Estimates, from a fitted model

# ML-estimated formation enthalpy [eV/atom]; ML-estimated average volume per atom [Å³]
Ta4Ni2GePbO15: -2.46 11.69
AgNa2: 0.01 28.0
AgBi3IBr9: -0.67 33.7
Lu2Tc2O7: -2.71 11.78
YH3PbS4: -0.86 18.13
RbCrO2: -2.09 13.10
Sr3N14: -0.13 15.18
Nd2Lu4SO8: -3.80 15.02
LiPr2(SnN2)2F3: -1.78 13.92
Al8Se4.7Pt10.3: -0.81 16.76
Er2Te2O7 (space group Fd-3m): -2.48 14.38
ErGaO3: -3.14 11.82
HfAl1.5Zn1.5: -0.44 16.55
RbHI2 (space group I4/mcm): -0.96 36.6
Fe0.05Ru0.95As2.92 (space group Im-3): -0.33 17.99
Gd3Ni4: -0.38 18.54
Fe3PdS (space group Pm-3m): -0.24 13.39
La3Co2: -0.12 26.3
GeRu3: -0.09 13.72
CaHo2H8: -0.64 10.25
SrMnS3: -1.39 21.5
Bi3As2S2I11: -0.33 37.3
TmFeS3: -1.44 19.20
Sc0.41Al0.59P (space group P63mc): -1.10 19.87